Machine-learning estimates, not calculations

BeO (space group P63mc), carbon hopping via vacancies, wurtzite, on O's site, paired with a vacancy of O, charge -2 by estimated r2SCAN → hopping barrier for long-range diffusion 5.24 eV
zinc-blende ZnSe, interstitial Ta, q = +4 by surrogate r2SCAN → migration barrier 1.59 eV
AlAs, mobile interstitial Mo with charge +4, zinc-blende by ML-predicted r2SCAN → migration enthalpy 1.84 eV
ZrO2, interstitial Mn atoms with charge 0, tetragonal by estimated r2SCAN → kinetic barrier to long-range diffusion 1.38 eV
HfSiO4 (space group I41/amd), Ru_int in charge state +4, zircon-type by estimated HSE06 → rate-limiting migration barrier 1.7 eV
TaC (space group Fm-3m), Re substituting Ta and migrating via a Ta vacancy, rock-salt by ML-r2SCAN → activation energy for migration 4.85 eV
Y2O3, P_O–V_O complex, q = -1, bixbyite by surrogate HSE06 → kinetic barrier to long-range diffusion 3.05 eV
β-Si3N4, 0 state of interstitial As atoms by surrogate HSE06 → long-range migration barrier 0.29 eV